{"compound": "MgSi9Ag8Ge2Pt4", "space_group": "#1", "system": "paired Ge-on-Si and Si-on-Ge antisites, charge: 0", "method": "ML-DFT-r2SCAN", "formation energy of a close antisite pair [eV]": -0.21}
{"compound": "Tc2VGa", "space_group": "#225", "system": "paired Ga-on-V and V-on-Ga antisites, charge: 0", "method": "ML-DFT-r2SCAN", "formation energy of a close antisite pair [eV]": 0.55}
{"compound": "Cr4GaGe6", "space_group": "Cmmm", "system": "Ga and Cr on each other's sites, charge: 0", "method": "ML-DFT-r2SCAN", "formation energy of a close antisite pair [eV]": 1.55}
{"compound": "HfAl10", "space_group": "#227", "system": "paired Al-on-Hf and Hf-on-Al antisites, charge: 0", "method": "ML-DFT-r2SCAN", "formation energy of a close antisite pair [eV]": 1.34}
{"compound": "Y3Sc3Ir5", "space_group": "#12", "system": "paired Ir-on-Y and Y-on-Ir antisites, charge: 0", "method": "ML-DFT-r2SCAN", "formation energy of a close antisite pair [eV]": 4.08}
{"compound": "NbMnCoAl", "space_group": "F-43m", "system": "Co and Mn on each other's sites, charge: 0", "method": "ML-r²SCAN+rVV10", "formation energy of a close antisite pair [eV]": 0.08}
{"compound": "Mg3Ni3Fe2O9", "space_group": "#157", "system": "paired Ni-on-Mg and Mg-on-Ni antisites, charge: 0", "method": "ML-DFT-r2SCAN", "formation energy of a close antisite pair [eV]": -0.01}
{"compound": "NaGdSiS4", "space_group": "#4", "system": "paired Gd-on-Si and Si-on-Gd antisites, charge: 0", "method": "ML-r²SCAN+rVV10", "formation energy of a close antisite pair [eV]": 3.26}